Estimates from a network trained on simulations for known or invented materials:

Q: What does ML-DFT-r2SCAN give for Ni6MgGe2 [P4/mmm, tetragonal]?
A: The absorption cross section per unit volume of a small sphere in water from 700 to 1350 nm is 3.98 μm²/μm³.

Task: estimate the ML-DFT-r2SCAN result for PdAg6Ga8Hf5 [P-1, triclinic].
Answer: imaginary part of the dielectric constant at a wavelength of 633 nm 22.0

Task: estimate the ML-DFT-r2SCAN result for Ca3Mg2Sn4 [C2/m].
Answer: ρ0 × λ 52.7 ×10⁻¹⁶ Ω m²

Task: estimate the ML-DFT-r2SCAN result for Ti6InAl2 [P42/mnm].
Answer: density of states at the Fermi energy 0.71 per eV per atom

Task: estimate the ML-r2SCAN+rVV10 result for BiMnCs [P4/nmm, tetragonal].
Answer: θD 139 K

Task: estimate the ML-DFT-r2SCAN result for Ag3Mg2Ba2 [I213, cubic].
Answer: estimated energy gap including spin-orbit interaction 0.00 eV

Task: estimate the ML-DFT-r2SCAN result for Zn2Ti2Hf5 [Cmcm, orthorhombic].
Answer: reflectivity (633 nm) 56.1 %

Q: What does ML-DFT-r2SCAN give for Zn2Si2As3P [C2, monoclinic] (evaluated at temperature T = 300 K)?
A: The LTC along the c-axis is 21.8 W/(m K).